Estimated by a model fitted to DFT

ML-predicted HSE06 gives a complex of Hf replacing a Ti atom and Ta replacing a Ti atom in rutile TiO2 a binding energy (positive if they attract) (Hf_Ti(0) + Ta_Ti(+1) → Hf_Ti–Ta_Ti(+1)) of -0.02 eV.
estimated HSE06 gives the nearest-neighbour configuration of substitutional Nb on the Zr site and Cl occupying one O site in baddeleyite (ZrO2) a binding energy for all-neutral constituents of 1.07 eV.
ML-HSE06 gives C on O's site next to Sb on Al's site in alpha-Al2O3 an energy released by the reaction C_O(+2) + Sb_Al(+2) → C_O–Sb_Al(+4) of -0.22 eV.
surrogate HSE06 gives a complex of Sn at a site normally held by Al and In occupying one Al site at nearest-neighbour separation in 2H-AlN a binding energy (positive if they attract) (between neutral defects) of 0.03 eV.
ML-predicted HSE06 predicts that the +1 state of Ta(i) in GaN in P63mc (wurtzite) has a long-range migration barrier of 1.38 eV.
surrogate HSE06 predicts that migration of interstitial rhenium in SiC in F-43m (3C, charge +3) has a migration barrier of 2.73 eV.
ML-predicted HSE06 predicts that As in place of one Si atom beside Ag on the Si site in diamond cubic Si in Fd-3m has a complex binding energy for total charge +1 of 0.59 eV.
ML-estimated HSE06 predicts that interstitial Ga beside S at an As site in cubic GaAs has a complex binding energy with E_F at the conduction band's bottom of 0.53 eV.
ML-HSE06 predicts that the Y_Cd substitutional defect and a single Co interstitial side by side in zinc-blende CdTe has a binding energy when E_F lies at the valence band's top of -0.5 eV.
estimated HSE06 predicts that a single Te atom replacing O and Zr substituting for Hf side by side in baddeleyite-type HfO2 has a binding energy with the Fermi level at mid-gap of 0.16 eV.
ML-estimated HSE06 predicts that W on Zn's site next to a vacancy of Se in zinc-blende ZnSe has an association energy for W_Zn(-1) + v_Se(0) → W_Zn–v_Se(-1) of 1.43 eV.
ML-estimated HSE06 predicts that Mg occupying one Cu site paired with a single C atom replacing O at nearest-neighbour distance in Cu2O in Pn-3m (remark: shallow levels aren't counted) has a transition level above valence band (0/-1) of 1.36 eV.
estimated HSE06 gives Al on C's site next to Au on C's site in C in Fd-3m a pair binding energy (Al_C(0) + Au_C(0) → Al_C–Au_C(0)) of 4.2 eV.
ML-HSE06 predicts that As at a site normally held by Ge next to one P atom in place of a host Ge atom in α-quartz GeO2 in P3121 (remark: shallow levels aren't counted) has a ε(+2/0) referenced to the valence band edge of 3.42 eV.
ML-HSE06 gives the F interstitial and substitutional Se on the P site side by side in zinc-blende InP in F-43m a binding energy (Fermi level at the conduction band's bottom) of 0.43 eV.
ML-estimated HSE06 gives a single Be interstitial and the Cu_i defect side by side in SiGe, ordered as zinc blende (the real alloy is random) an equilibrium binding energy at the valence band's top of -0.2 eV.